Estimates for ideal, clean interfaces

I4/mmm TaNi2(112) on P213 CoSi(110) by ML-predicted r2SCAN+rVV10 → separation work 4.46 J m⁻²
fluorite-type PtIn2(110) covered by CsCl-type PrMg(110) by ML-predicted r2SCAN+rVV10 → separation work 2.15 J m⁻²
α-Li2O(111) covered by tetragonal TiSb2(110) by ML-predicted r2SCAN+rVV10 (remark: this method failed a lab check: work of separation) → separation work 0.45 J m⁻²
tetragonal HgCdTe2(112) [zincblende (110)] covered by cubic LaPt2(110) by ML-predicted r2SCAN+rVV10 (remark: this method failed a lab check: work of separation) → separation work 1.65 J m⁻²
CsCl-type PrMg(100) covered by cubic Nb3Sn(111) by ML-predicted r2SCAN+rVV10 → separation work 2.58 J m⁻²
Pm-3m MgAu(110) on P42/mnm TiO2(100) by ML-predicted r2SCAN+rVV10 (remark: this method failed a lab check: work of separation) → separation work 0.99 J m⁻²
cubic ThN(111) covered by orthorhombic YGe(010) by ML-predicted r2SCAN+rVV10 → separation work 2.24 J m⁻²
rhombohedral B13C2(01-15) covered by tetragonal CuAu(001) by ML-predicted r2SCAN+rVV10 → separation work 3.46 J m⁻²
vacancy-ordered double perovskite Cs2ZrCl6(110) covered by orthorhombic LiC(011) by ML-predicted r2SCAN+rVV10 → separation work 0.22 J m⁻²
hexagonal YCuO2(10-10) covered by cubic LaSn3(111) by ML-predicted r2SCAN+rVV10 (remark: this method failed a lab check: work of separation) → separation work 1.05 J m⁻²
Fm-3m Ca(110) on Pm-3m ThTe(111) by ML-predicted r2SCAN+rVV10 → separation work 1.22 J m⁻²
cubic Cs2SnCl6(100) covered by α-Al(111) by ML-predicted r2SCAN+rVV10 (remark: this method failed a lab check: work of separation) → separation work 0.2 J m⁻²
orthorhombic Sc2S3(001) covered by tetragonal CdZnTe2(112) [zincblende (110)] by ML-predicted r2SCAN+rVV10 → separation work 0.43 J m⁻²
sulvanite-type Cu3TaTe4(100) covered by cubic NiAl(110) by ML-predicted r2SCAN+rVV10 (remark: this method failed a lab check: work of separation) → separation work 0.93 J m⁻²
cubic MgS(100) covered by B1 MgO(100) by ML-predicted r2SCAN+rVV10 → separation work 0.48 J m⁻²
cubic TiPtSn(110) covered by antiperovskite Ti3AlC(110) by ML-predicted r2SCAN+rVV10 (remark: this method failed a lab check: work of separation) → separation work 3.86 J m⁻²